# ML estimates for possibly hypothetical materials

According to ML-r2SCAN, ScNi2B2 (1 0 3) (#139) has an electron work function of 4.23 eV.

According to ML-r2SCAN, FeAl3Si2 (#60) has a shear modulus μ of 90 GPa.

At the ML-r2SCAN level, Mg7Rh (P-6m2) shows a bulk elastic modulus of 51.8 GPa.

According to ML-DD-RSH-CAM, P on Cr's site in Be35VCrMoO40 (P-1) (remark: further charges may be stable) has a (+/0) level relative to the valence band maximum of 3.75 eV.

According to ML-r2SCAN, amorphous Au64Mg36 oxynitride with 5% N (remark: a learned potential made the glass) has a formation energy per atom (ΔE_f) of -1.62 eV per atom.

According to ML-r2SCAN+rVV10, Ag2HgSbTe2S2 (1 1 0) (#42) has a surface energy of 0.33 J m-2.

At the ML-r2SCAN with HSE06's shift level, a-Zr-Hf-Ca-O-N (cation ratio Zr:Hf:Ca = 50:27:23, N/(N+O) = 0.43) (remark: a learned potential made the glass; this method failed a lab check) shows a predicted band gap energy by the Tauc method of 3.24 eV.

According to ML-r2SCAN, ZnGaF6 (R-3) (remark: without LO-TO splitting) has an ω_max(Γ) of 567 cm⁻¹.

According to ML-r2SCAN+rVV10, amorphous Si55La45 oxide (remark: a learned potential made the glass) has an elastic modulus (E) of 75 GPa.

According to ML-r2SCAN+rVV10, Hf0.93Ta0.07O1.13N0.61 glass (remark: a learned potential made the glass) has an elastic modulus (E) of 164 GPa.

At the ML-r2SCAN+rVV10 with HSE06 band edges level, Fm-3m HfO2(110) on F-43m InAs(110) shows a band offset VBM(HfO2) − VBM(InAs) of -2.85 eV.

At the ML-r2SCAN level, TbHf2O4N (1 1 0) (#63) (remark: 4f levels left out) shows a valence band maximum below the vacuum level of 5.40 eV.

At the ML model of a dielectric-dependent hybrid+SOC level, the Ba0.5Sr0.5HfO3/BaTi0.25Ge0.75O3 heterojunction, coherently strained to (001)-oriented SrTiO3 (remark: this method failed a lab check) shows a band offset CBM(BaTi0.25Ge0.75O3) − CBM(Ba0.5Sr0.5HfO3) of -2.08 eV.

According to an ML model of the study of a defect (r2SCAN+rVV10, against HSE06's band edges), the point defect F_Se in CdZn2Se3 (#9) (remark: further charges may be stable) has an E_form (mid-gap Fermi level, growth conditions favoring the defect) of 1.01 eV.

According to ML-HSE06+SOC, the Cd0.25Mg0.75S0.5625Te0.4375/In0.6875Ga0.3125As0.4375Sb0.5625 heterojunction, coherently strained to (001)-oriented GaSb (remark: this method failed a lab check) has a band offset CBM(In0.6875Ga0.3125As0.4375Sb0.5625) − CBM(Cd0.25Mg0.75S0.5625Te0.4375) of -0.88 eV.

According to an ML model of the study of adsorption in HSE06 (starting from r2SCAN's structures), the (11-2) surface of Nb2V7Co3Mo5Pt4 (C2/m) has an O adsorption energy (HSE06) of -2.29 eV.

According to ML-r2SCAN+rVV10 with HSE06 band edges, Fm-3m NaF(100) on R-3m Sr3V2O8(0001) has a band offset VBM(NaF) − VBM(Sr3V2O8) of -2.39 eV.

At the ML-r2SCAN level, CaY6Zn3 (#1) shows a ΔE_f of -0.18 eV per atom.

According to ML-r2SCAN+rVV10, Be2CdHgTe4 (Fdd2) has a lattice contribution to the thermal conductivity at 300 K (directional average, single isotope per element, r2SCAN + BTE) of 2.07 W/mK.

At the ML-r2SCAN+rVV10 level, the vanadium aluminum carbide (0001)/calcium selenide (100) interface (remark: this method failed a lab check) shows an ideal work of separation of 1.40 J m-2.

According to ML-r2SCAN, CsCaSF (#62) has a ΔE_f of -2.64 eV per atom.

At the ML-RPBE level, Zr3W5B12 (2 1 1) (#230) shows a DFT-RPBE adsorption energy E_ads of N of -1.46 eV.

According to ML-r2SCAN, SrLa4Mg6 (11-20) (#187) has an electron work function of 3.08 eV.

According to ML-r2SCAN+rVV10, MoSb2O6(SeO4)2 (R-3) has a bulk elastic modulus of 50.9 GPa.